Output of a DFT surrogate (not simulated directly).

Calculations on CoPt₂Cu (P6̄m2) with ML-r²SCAN yield a shear modulus of 80 GPa.

With ML-r2SCAN, quasi-harmonic to first order, we obtain for BaYMgNbO₆ (P1) a mean linear thermal expansion at 300 K by r2SCAN of 9.8 10⁻⁶/K.

With ML-r2SCAN+rVV10, we obtain for the (010) surface of BaCuInS₃ (Pmn2₁) a surface energy of 0.58 J/m2.

With ML-r2SCAN with HSE06 band edges, we obtain for substitutional C on the As site in Ti₂Ir₂BiAs (Pm) (remark: further charges may be stable) a transition level above valence band (+1/0) of 0.20 eV.

With ML-r2SCAN+rVV10, we obtain for K2BaSnSb3HPd (Cmcm) a shear modulus of 15.2 GPa.

With ML-r²SCAN, we obtain for amorphous Si48W33Sc19 oxide (remark: a learned potential made the glass) a predicted gap with tail states of 3.42 eV.

Calculations on a-Al–P (79 at.% Al and 21 at.% P) with ML-r²SCAN (remark: a learned potential made the glass) yield a formation energy of -0.14 eV/atom.

With ML-r2SCAN+rVV10 with HSE06 band edges, we obtain for the Zr(0001)/monolayer MoSe₂ contact (remark: this method failed a lab check) an electron barrier of 0.72 eV.

With ML-HSE, we obtain for a vacant S site in In₂TiS₅ (C2/m) (remark: further charges may be stable) a transition level above valence band (0/-1) of 1.32 eV.

With ML-RPBE, we obtain for the (110) surface of In₄Tl₃ (C2/c) a surface energy of 0.17 J/m2.

With ML-r²SCAN, we obtain for Ce₂HfGa₆TcBi (Amm2) a plasma frequency of 2.24 eV.

Calculations on a neutral V vacancy in Ba3V14Ni6P4O50 (R-3) (V-rich) with ML-r2SCAN+U yield a formation energy of 9.28 eV.

With ML-r²SCAN, we obtain for a neutral vacant Zr site in Zr₄Al₃Ga₅Ag₈ (P6̄) (Zr-rich) a formation energy of 2.43 eV.

Calculations on Sr3Mg2Sc36In6Co18 (P-3m1) with ML-PBEsol + spin-orbit coupling yield a resistivity at 300 K of 106 μΩ cm.

With ML-HSE, we obtain for the (100) surface of Mg₂TlGaHg₄Te₈ (P1̄) (from the bulk band edges) an ionization potential of 5.51 eV.

With ML-DD-RSH-CAM, we obtain for substitutional N on the Te site in Ag₂ZnSiTe₂Se₂ (C2) (remark: further charges may be stable) a transition level above valence band (0/-1) of 0.04 eV.

Calculations on Ba3La6Si4W3C8 (C2/m) with ML-r²SCAN yield a formation energy of -0.40 eV/atom.

With ML-r2SCAN+rVV10 with HSE06 band edges, we obtain for the Ti₂CCl₂/monolayer SnO contact (remark: this method failed a lab check) an electron barrier of 2.63 eV.

With ML-r²SCAN, we obtain for CaGe₂O₅ (Cmce) (calculated at 300 K) an isotopically pure lattice thermal conductivity of 4.1 W/(m K).

Calculations on BAs(110) deposited on Si(111), coincidence cell 3 with ML-r2SCAN+rVV10 with HSE06 band edges yield a valence offset (film less substrate) of -0.01 eV.

Calculations on the InGaP (50% In)–AlAsP (31.25% P) heterointerface, pseudomorphic on In₀.₀₆₂₅Al₀.₉₃₇₅P(110) with ML-HSE06 + spin-orbit coupling (remark: this method failed a lab check) yield a hole barrier from the first layer into the second of 0.29 eV.

Calculations on ScTa2C2 (C2/c) with ML-r²SCAN yield a plasma frequency of 3.40 eV.

Calculations on monolayer PdSe2 on 1T-TaSe2 with ML-r2SCAN+rVV10 yield a unrelaxed work of separation of 0.28 J/m².

With ML-r2SCAN with HSE06 band edges, we obtain for a vacant In site in InGaAs₂ (Pna2₁) (remark: further charges may be stable) a transition level above valence band (0/-1) of 0.38 eV.